Machine-learning estimates, not calculations

cubic NiMnSb(111)/hexagonal GaS(0001) stack; estimated r2SCAN+rVV10 (remark: this method failed a lab check: work of separation); work per unit area to separate the interface into two free surfaces: 0.79 J/m^2